Approximate values: calculated results with some random noise added.

The entry for Mo2N on Ge(111) (remark: this method failed its lab check) records the approximate r²SCAN with HSE06 band edges p-type SBH as 0.12 eV.
We consider Ni₃Si/Si(001), with segregated Be (remark: this method failed its lab check), for which the approximate r²SCAN with HSE06 band edges p-type SBH is 0.43 eV.
The approximate r²SCAN with HSE06 band edges functional places the p-type SBH for ScGa₃/InGaAs₂(110) (remark: this method failed its lab check) at about 0.39 eV.
Going by approximate r²SCAN with hybrid band edges, the valence band offset Ev(WS₂) − Ev(Al₀.₆Sc₀.₄O₁.₂₉N₀.₁₄) for an Al₀.₆Sc₀.₄O₁.₂₉N₀.₁₄ gate dielectric on monolayer WS₂ (remark: a learned potential made the glass; this method failed its lab check) should be about 1.70 eV.
Next is ScPt₃/c-BN(001) (remark: this method failed its lab check), where approximate r²SCAN with HSE06 band edges puts the p-type SBH at about 2.81 eV.
For WIr/ZnO(0001) (remark: this method failed its lab check), we find the approximate r²SCAN with HSE06 band edges p-type SBH to be about 2.9 eV.
For reference, the approximate r²SCAN with HSE06 band edges p-type SBH for NbPtSi/AlN(0001) (remark: this method failed its lab check) is 2.8 eV.
What does approximate r²SCAN+rVV10 with HSE06 band edges give for the p-type SBH of Fm-3m NbN(100) on Cc Ga2S3(010) (remark: this method failed a lab check: a barrier's change between two metals on one substrate)? 2.17 eV.
In the case of Ta₂AlC/H-terminated diamond(001) (remark: this method failed its lab check), the p-type SBH from approximate r²SCAN with HSE06 band edges is about 0.23 eV.
Question: For amorphous Er0.7Si0.3O1.65 on monolayer WS2 (remark: a learned potential made the glass; this method failed its lab check; 4f levels left out), what is the valence band offset Ev(WS₂) − Ev(Er₀.₇Si₀.₃O₁.₆₅) in approximate r²SCAN with hybrid band edges? Answer: about 1.2 eV.
